* Hf₂Cu/Ge(111) stack: ML-r²SCAN with HSE06 band edges (remark: this method failed a lab check) electron barrier 0.5 eV
* Ge₀.₂₈₁₂₅Si₀.₇₁₈₇₅/Sn₀.₀₆₂₅Si₀.₉₃₇₅ heterojunction on Si(001): ML-HSE06 + spin-orbit coupling (remark: this method failed a lab check) electron barrier from the first layer into the second -0.1 eV
* VRh₃(100) on KF(100): ML-r²SCAN+rVV10 with HSE06 band edges (remark: this method failed a lab check) electron barrier 1.5 eV
* rhombohedral MgZrO₃ (space group R3c, no. 161), (011̄2) face: ML-r2SCAN meta-GGA surface energy 1.6 J/m2
* Mg2Zr12N6O17 (space group P-1): ML-r2SCAN meta-GGA bulk modulus 173 GPa
* a-Al₀.₇₆Hf₀.₂₄O₁.₄₃₃N₀.₁₂₅: ML-r²SCAN with HSE06's shift (remark: a learned potential made the glass; this method failed a lab check) estimated Tauc gap 5.2 eV
* YUCo3As8 (space group P63mc): ML-r2SCAN meta-GGA plasma frequency 1.7 eV
* monolayer GaTe on ZrSiSe: ML-r²SCAN+rVV10 with HSE06 band edges (remark: this method failed a lab check) electron barrier 1.3 eV